{"formula": "MgCu2-type YNi2 (111) on a monoclinic Cu6Sn5 (100) substrate", "xc": "ML-r²SCAN+rVV10", "contact potential [eV]": -1.0}
{"formula": "rhombohedral Y2C (0001) on a fcc Ni (111) substrate", "xc": "ML-r²SCAN+rVV10", "contact potential [eV]": -1.0}
{"formula": "tetragonal Nb4O5 (100) on a tetragonal TiGa3 (001) substrate", "xc": "ML-r²SCAN+rVV10", "contact potential [eV]": -0.1}
{"formula": "Cmcm VB(010) on Pnma Cr3C(011)", "xc": "ML-r²SCAN+rVV10", "contact potential [eV]": -0.5}
{"formula": "orthorhombic SrSn (010) on a tetragonal Y2BiO2 (001) substrate", "xc": "ML-r²SCAN+rVV10", "contact potential [eV]": -2.5}
{"formula": "orthorhombic AuSn4 (010) on a tetragonal TaP (001) substrate, fit 3", "xc": "ML-r²SCAN+rVV10", "contact potential [eV]": -0.2}
{"formula": "rhombohedral PdCoO2 (01-12) on a rutile-type IrO2 (101) substrate", "xc": "ML-r²SCAN+rVV10", "contact potential [eV]": -0.3}
{"formula": "CrB-type NiB (010) on a rhombohedral Pt2Te3 (0001) substrate", "xc": "ML-r²SCAN+rVV10", "contact potential [eV]": 0.5}
{"formula": "Pbcn FeAl3Si2(001) on I41/amd Mo2N(001)", "xc": "ML-r²SCAN+rVV10", "contact potential [eV]": 0.9}
{"formula": "cubic Ir (100) on a tetragonal TiAl (101) substrate", "xc": "ML-r²SCAN+rVV10", "contact potential [eV]": 1.2}
{"formula": "hexagonal TaSi2 (10-11) on a body-centered cubic Ta (111) substrate", "xc": "ML-r²SCAN+rVV10", "contact potential [eV]": 0.8}
{"formula": "CdI2-type PdTe2 (0001) on a cubic Mo3Ge (100) substrate, fit 3", "xc": "ML-r²SCAN+rVV10", "contact potential [eV]": 0.7}
{"formula": "rhombohedral Pt2Te3 (0001) on a hexagonal Hf (10-11) substrate", "xc": "ML-r²SCAN+rVV10", "contact potential [eV]": 0.7}
{"formula": "cubic ZrC (100) on a face-centered cubic Al (100) substrate", "xc": "ML-r²SCAN+rVV10", "contact potential [eV]": -0.2}
{"formula": "tetragonal TiGa3 (112) on a monoclinic TiO (201) substrate", "xc": "ML-r²SCAN+rVV10", "contact potential [eV]": 1.3}
{"formula": "Im-3m W(100) on P63/mmc Pr(0001)", "xc": "ML-r²SCAN+rVV10", "contact potential [eV]": 1.0}
{"formula": "Im-3m V(100) on P63/mmc Ru(10-10)", "xc": "ML-r²SCAN+rVV10", "contact potential [eV]": -1.0}
{"formula": "hexagonal Hf (10-11) on a cubic MgAg (111) substrate", "xc": "ML-r²SCAN+rVV10", "contact potential [eV]": 0.0}
{"formula": "cubic BaNbO3 (100) on a cubic HoTl (100) substrate", "xc": "ML-r²SCAN+rVV10", "contact potential [eV]": -0.8}
{"formula": "P63/mmc Ti2AlN(10-10) on P4/mmm NbIr(100)", "xc": "ML-r²SCAN+rVV10", "contact potential [eV]": -0.3}
{"formula": "anti-ThCr2Si2-type Gd2BiO2 (001) on a tetragonal Hf5Te4 (110) substrate", "xc": "ML-r²SCAN+rVV10", "contact potential [eV]": 0.9}
{"formula": "hexagonal NbSe2 (0001) on a cubic LiZn (100) substrate", "xc": "ML-r²SCAN+rVV10", "contact potential [eV]": 2.5}
{"formula": "P63/mmc Ru(10-10) on Fm-3m Au(100)", "xc": "ML-r²SCAN+rVV10", "contact potential [eV]": -0.3}
{"formula": "cubic TaN (100) on a FeSi-type PdGa (100) substrate", "xc": "ML-r²SCAN+rVV10", "contact potential [eV]": -1.4}
{"formula": "hexagonal Tb (0001) on a cubic MgPd (110) substrate, fit 2", "xc": "ML-r²SCAN+rVV10", "contact potential [eV]": -0.8}
{"formula": "R-3m PtCoO2(01-12) on P63/mmc Nd(10-10)", "xc": "ML-r²SCAN+rVV10", "contact potential [eV]": 1.9}
{"formula": "H-phase Ti2AlN (0001) on a fcc Ni (111) substrate", "xc": "ML-r²SCAN+rVV10", "contact potential [eV]": -0.1}
{"formula": "Pm-3m ErMg(110) on P-3m1 Co2AlSi2(0001)", "xc": "ML-r²SCAN+rVV10", "contact potential [eV]": -1.3}
{"formula": "cubic YB6 (111) on a hexagonal PtSn (10-10) substrate", "xc": "ML-r²SCAN+rVV10", "contact potential [eV]": -0.3}
{"formula": "Fm-3m Al(100) on P63/mmc Hf(10-11), fit 3", "xc": "ML-r²SCAN+rVV10", "contact potential [eV]": 0.3}
{"formula": "MgCu2-type HfMo2 (111) on a B1 HoS (100) substrate", "xc": "ML-r²SCAN+rVV10", "contact potential [eV]": 2.4}
{"formula": "cubic YPd3 (111) on a body-centered cubic W (110) substrate", "xc": "ML-r²SCAN+rVV10", "contact potential [eV]": -0.8}